Estimated by a model fitted to DFT

Compound; Method; Remark; Interfacial work of separation [J/m^2]
Pnma GdGaO3(001) on Fm-3m CdF2(110); estimated r2SCAN+rVV10; -; 1.8
Ti5Si3(0001)/Nb3Pt(111) interface; estimated r2SCAN+rVV10; -; 4.79
K(110)/Ca2Si(011) interface; estimated r2SCAN+rVV10; this method failed a lab check: work of separation; 0.47
WS2(0001)/Zn2PN3(100) interface; estimated r2SCAN+rVV10; -; 0.43
P6/mmm YCu5(10-10) on I4/mcm Ni2B(101); estimated r2SCAN+rVV10; -; 3.69
Cr3C2(001)/Ho(10-10) interface; estimated r2SCAN+rVV10; -; 3.68
Pa(101)/CaWO4(001) interface; estimated r2SCAN+rVV10; this method failed a lab check: work of separation; 2.99
NbSb2(20-1)/Te(10-10) interface; estimated r2SCAN+rVV10; this method failed a lab check: work of separation; 0.66
I41/amd YSi2(001) on F-43m ZnSe(110); estimated r2SCAN+rVV10; this method failed a lab check: work of separation; 0.68
BiTi8O7(010)/SiS2(010) interface; estimated r2SCAN+rVV10; this method failed a lab check: work of separation; 0.6
ErAs(100)/TiW(100) [bcc (100)] interface; estimated r2SCAN+rVV10; -; 2.36
MoSi2(001)/ZrB2(10-11) interface; estimated r2SCAN+rVV10; -; 3.36